| Formula | Space group | Case | Theory | Remark | Result |
|---|---|---|---|---|---|
| AuAsF | P1̄ | neutral F vacancy defect (VF), F-rich | ML-r2SCAN+rVV10 | - | formation energy 3.50 eV |
| zinc(101̄0) contact to single-layer gallium telluride | - | - | ML-r2SCAN+rVV10 with HSE06 band edges | this method failed a lab check | electron barrier 0.70 eV |
| WLu₃N₅ | P2₁/m | - | ML-r²SCAN | - | predicted band gap 1.58 eV |
| zirconia(001) (baddeleyite type) covered by scandium trialuminide (111) | - | - | ML-r2SCAN+rVV10 | this method failed a lab check | work of separation 1.47 J/m² |
| potassium niobate/K₀.₅Na₀.₅SbO₃ heterojunction, (001) orientation, at the in-plane lattice constant of Ba₀.₅Pb₀.₅SnO₃ | - | - | an ML model of a dielectric-dependent hybrid+SOC | this method failed a lab check | hole barrier from the first layer into the second 0.47 eV |
| trigonal MgO₂H₂(0001) covered by cubic PrMg(110) | - | - | ML-r2SCAN+rVV10 | this method failed a lab check | work of separation 0.46 J/m² |
| cubic ceria(111)/tetragonal Ca₄Sb₂O(001) heterostructure | - | - | ML-r2SCAN+rVV10 with HSE06 band edges | - | valence offset (film less substrate) -3.03 eV |
| YSi2 | P-3m1 | - | ML-r²SCAN | - | predicted band gap 0.00 eV |